Machine-learning estimates, not calculations

Formula & Symmetry & Case & Theory & Result \\
\hline
CuAu-type InGaAs2 & - & Ca on Ga's site next to interstitial Na, an ordered alloy & estimated HSE06 & Fermi-level-dependent binding energy at mid-gap 0.43 eV \\
o-HfO2 & Pca21 & first-neighbour pair formed by the Se_O substitutional defect and Mo at a site normally held by Hf & estimated HSE06 & binding energy (positive if they attract) (between neutral defects) 0.66 eV \\
zinc-blende ZnSe & - & O_i interstitial beside an Al_Zn substitution & surrogate HSE06 & binding energy at E_F = the conduction band's bottom 0.29 eV \\
cubic BN & - & Re_B-Fe_i complex & ML-predicted HSE06 & charge-neutral pair binding energy 1.94 eV \\